Surrogate-model predictions

ML-predicted r2SCAN+rVV10 run on SnSe(100) [Pnma] grown on BaMg2Sb2(0001) [P-3m1] finished: work of separation = 0.57 J/m²